Predictions of a model fitted to DFT for real and hypothetical materials (not simulated directly).

We ran ML-r²SCAN on V4C2AsS in Pmmn and found that its interband contribution to ε_2 at 0.75 eV is 53.

When IrGe2 in Cmce is calculated with ML-r²SCAN, the interband contribution to ε_2 at 0.75 eV is 32.

When La₃Y₇Hf₆As₁₂N₃ in I4/m is calculated with ML-r²SCAN, the interband contribution to ε_2 at 0.75 eV is 15.

We ran ML-r²SCAN on Pd₄Ge in I4/m and found that its interband contribution to ε_2 at 0.75 eV is 38.

When Pd₃InTe₂ in I4/mmm is calculated with ML-r²SCAN, the interband contribution to ε_2 at 0.75 eV is 40.

When NiIr₄Pt₄ in I4/mmm is calculated with ML-r²SCAN, the interband contribution to ε_2 at 0.75 eV is 127.

When HfRhCuSn in F4̄3m is calculated with ML-r²SCAN, the interband contribution to ε_2 at 0.75 eV is 1.7.

When Rh₂VAu in I4/mmm is calculated with ML-r²SCAN, the interband contribution to ε_2 at 0.75 eV is 53.

When ScV₃Cr₆FePd₂₄ in P4/mmm is calculated with ML-r²SCAN, the interband contribution to ε_2 at 0.75 eV is 58.

We ran ML-r²SCAN on Al2Zn8Ga3Pt3 in I4/mmm and found that its interband contribution to ε_2 at 0.75 eV is 54.

We ran ML-r2SCAN+rVV10 on Co₃Te₆Pt₃Se₂₀ in Immm and found that its interband contribution to ε_2 at 0.75 eV is 13.

We ran ML-r²SCAN on La₂CuAg₃Al₄ in Pmma and found that its interband contribution to ε_2 at 0.75 eV is 40.